Machine-learning estimates, not calculations

We ran ML-r2SCAN+rVV10 on I4/mcm CuAl2(110) on R-3c GaF3(0001) (remark: this method failed a lab check: work of separation) and found that its W_sep is 1.9 J/m².